Calculated results with some random noise added

silicon-I, (Sn_Si–F_i) defect complex / approximate hybrid DFT (HSE06) / binding energy for (Sn_Si-F_i)^{-1} formed from Sn_Si^{0} + F_i^{-1} (energy released on pairing) -0.13 eV
monoclinic ZrO2 [P21/c], Ge on Zr's site next to Si on Zr's site / approximate hybrid DFT (HSE06) / binding energy for (Ge_Zr-Si_Zr)^{0} formed from Ge_Zr^{0} + Si_Zr^{0} (energy released on pairing) 0.33 eV
HfZrO4 [Pc], C on O's site next to Mg on Hf's site, an ordered alloy / approximate hybrid DFT (HSE06) / E(-1/+2) - E_VBM 3.42 eV
alpha-quartz SiO2 [P3221], C on O's site next to interstitial F / approximate hybrid DFT (HSE06) (remark: C_O–F_i(-3) can rearrange into a lower defect; C_O–F_i(-3) may not be converged; C_O–F_i can rearrange into a lower defect; F_i can rearrange into a lower defect) / binding energy for EF at the CBM (energy released on pairing) -0.91 eV
zinc-blende gallium(III) arsenide [F-43m], (As_Ga–V_Ga) defect complex / approximate hybrid DFT (HSE06) (remark: As_Ga–v_Ga can rearrange into a lower defect) / E(-2/-1) - E_VBM 1.2 eV
HfO2 [Pca21], Mg on Hf's site next to interstitial H / approximate hybrid DFT (HSE06) (remark: the host may rearrange around Mg_Hf–H_i(+2); a lower state of Mg_Hf–H_i(+2) may be missing; the host may rearrange around Mg_Hf(+1)) / binding energy for (Mg_Hf-H_i)^{+2} formed from Mg_Hf^{+1} + H_i^{+1} (energy released on pairing) 0.72 eV
α-aluminum oxide, (N_O–Y_Al) defect complex / approximate hybrid DFT (HSE06) (remark: N_O–Y_Al(+4) may not be converged; the host may rearrange around N_O–Y_Al(+4)) / binding energy for (N_O-Y_Al)^{+4} formed from N_O^{+3} + Y_Al^{+1} (energy released on pairing) 0.78 eV
MgO (magnesia) [Fm-3m], (N_O–H_i) defect complex / approximate hybrid DFT (HSE06) (remark: N_O–H_i(+4) may not be converged; N_O(+4) may not be converged) / binding energy for EF at the VBM (energy released on pairing) -0.96 eV
SiC [P63mc], O migration by the vacancy mechanism, 4H, on C's site, paired with a vacancy of C, charge +2 / approximate DFT (r2SCAN) / barrier to migration along the (0 0 1) plane 4.33 eV
wurtzite aluminum nitride [P63mc], (Ge_Al–N_i) defect complex / approximate hybrid DFT (HSE06) / E_CBM - E(+1/+2) 4.42 eV
bixbyite yttria, (F_O–Ge_Y) defect complex / approximate hybrid DFT (HSE06) (remark: some electrons of F_O–Ge_Y(-4) may be the host's own; the host may rearrange around F_O–Ge_Y(-4)) / E(-4/-2) - E_VBM 5.38 eV
bixbyite indium(III) oxide [Ia-3], (Mg_In–Zr_In) defect complex / approximate hybrid DFT (HSE06) / binding energy for (Mg_In-Zr_In)^{0} formed from Mg_In^{-1} + Zr_In^{+1} (energy released on pairing) 0.58 eV
HfSiO4 (hafnium orthosilicate) [I41/amd], (F_O–Si_Hf) defect complex / approximate hybrid DFT (HSE06) / binding energy for (F_O-Si_Hf)^{+1} formed from F_O^{+1} + Si_Hf^{0} (energy released on pairing) 0.65 eV